Learned estimates of DFT results for real and hypothetical materials.

Formula	Symmetry	Theory	Result
rubidium uranate	#139	ML-r2SCAN+rVV10	effective hole mass 2.4 m_0
BaSr5Cl2O9	#9	ML-r²SCAN	effective hole mass 6 m_0
Tl2MoSe4	#129	ML-r2SCAN+rVV10, without spin-orbit coupling, averaged at 300 K, over all directions	mean hole effective mass mh* 0.8 m_0
Li2SnPbS4	Pmn21	ML-r²SCAN	effective hole mass 0.9 m_0
Y2MgVO6	P21/c	ML-r2SCAN+U	effective hole mass 10 m_0
CsTbGeS4	#19	ML-r2SCAN+rVV10	effective hole mass 1.5 m_0
SrMg5P4	#164	ML-r²SCAN	effective hole mass 0.5 m_0
RbCu2VSeS3	#40	ML-r²SCAN	effective hole mass 1.4 m_0